Surrogate-model predictions (not simulated directly)

We ran ML-DFT-r2SCAN on orthorhombic LiGdSi₂N₄ (Pca2₁, #29) and found that its shear modulus is 96 GPa.

We ran ML-DFT-r2SCAN on rhombohedral intermetallic MgAg₃Ba₂ (R32, #155) and found that its shear modulus is 10.8 GPa.

When orthorhombic LaSc₈AuS₇ (lanthanum scandium gold sulfide) (Amm2, #38) is calculated with ML-DFT-r2SCAN, the shear modulus is 55 GPa.

We ran ML-DFT-r2SCAN on tetragonal Sc₈C₅H₃ (P4̄m2, #115) and found that its shear modulus is 93 GPa.

When Mg3Sc5Ti3In3Fe12 (P-1) is calculated with ML-DFT-r2SCAN, the shear modulus is 43.4 GPa.

When monoclinic CoNiB₂ (cobalt nickel boride) (Pc, #7) is calculated with ML-DFT-PBEsol, the shear modulus is 120 GPa.

We ran ML-DFT-r2SCAN on CsTb2Te3 (P-6m2) and found that its shear modulus is 20.3 GPa.

When rhombohedral SrFeRe₃MoIr (R3m, #160) is calculated with ML-DFT-r2SCAN, the shear modulus is 61 GPa.

We ran ML-DFT-r2SCAN on monoclinic SnPdF₄ (tin palladium fluoride) (P2₁/c, #14) and found that its shear modulus is 14.0 GPa.

When orthorhombic AtTcO₄ (Pbcn, #60) is calculated with ML-r2SCAN+rVV10, the shear modulus is 21.0 GPa.

We ran ML-DFT-r2SCAN on Ca9Eu6Sc10Rh20 (C2/m) and found that its shear modulus is 29.2 GPa.

When AcPaMnCdO6 (I-4) is calculated with ML-r2SCAN+U+rVV10, the shear modulus is 40.4 GPa.